CaBi2ZrS6 (Fdd2), Zr migration by the vacancy mechanism, charge: 2, path: the easiest; ML-HSE06 on a learned potential's paths; Em 1.58 eV
W2CoSn2 (P4/mnc, no. 128); ML-r2SCAN+rVV10; predicted band gap 0.00 eV
cubic TaN (100) contact on MgV2O6 (001); ML-r2SCAN+rVV10 with HSE06 band edges (remark: this method failed a lab check); φBn 0.53 eV
RbCu2VS4 (Ama2, no. 40), Si-for-vanadium substitution; ML-r2SCAN with HSE06 band edges (remark: further charges may be stable); (0/−1) charge transition level above the VBM 0.68 eV
CaAl3Cd3Ge3Sb3S7 (Pna21, no. 33), (010)-oriented surface, from the bulk band edges; ML-r2SCAN meta-GGA; ionization potential (IP) 4.58 eV
AgPb4 (Ccce, no. 68), (010)-oriented surface; ML-r2SCAN meta-GGA; WF 3.80 eV
a-Zn0.6Hf0.4S1.4 on InP; ML-r2SCAN with hybrid band edges (remark: a learned potential made the glass; this method failed a lab check); conduction band offset (Zn0.6Hf0.4S1.4 minus InP) 1.76 eV
junction between In0.0625Ga0.9375Sb and In0.6875Ga0.3125As0.4375Sb0.5625, pseudomorphic on In0.875Al0.125As(001); ML-HSE06 + SOC (remark: this method failed a lab check); conduction band step from In0.0625Ga0.9375Sb to In0.6875Ga0.3125As0.4375Sb0.5625 -0.55 eV
Zn0.25Cd0.75S0.5Se0.5/Hg0.3125Zn0.6875S on InP(110); ML-HSE06 + SOC (remark: this method failed a lab check); valence band step from Hg0.3125Zn0.6875S to Zn0.25Cd0.75S0.5Se0.5 -0.17 eV
Ba3Sr4O7 (Immm), N on O's site; ML-r2SCAN with HSE06 band edges (remark: further charges may be stable); (+1/0) charge transition level above the VBM 0.99 eV
Pm-3m KTaO3(110) on P-43m Cu3VSe4(110); ML-r2SCAN+rVV10 with HSE06 band edges; valence band step from Cu3VSe4 to KTaO3 -2.70 eV
ordered Sb2Te0.75S2.25 (P-1, no. 2), Te antisite on the Sb site, in the growth limit that most favours this defect; ML-r2SCAN+rVV10 with HSE06 band edges (remark: further charges may be stable); formation energy with the Fermi level at midgap 0.43 eV
AlIn2Ga9Sb12 (I-42m, no. 121); ML-r2SCAN meta-GGA; predicted band gap 0.50 eV
Cs3AsTe3 (C2/c, no. 15), (110)-oriented surface; ML-r2SCAN+rVV10; ionization potential (IP) 3.90 eV
Ge33As17Te50 glass; ML-r2SCAN meta-GGA (remark: a learned potential made the glass); static dielectric constant 24.8
Li2ZrTi2ZnO7 (C2/c); ML-HSE06 hybrid DFT; predicted band gap 1.92 eV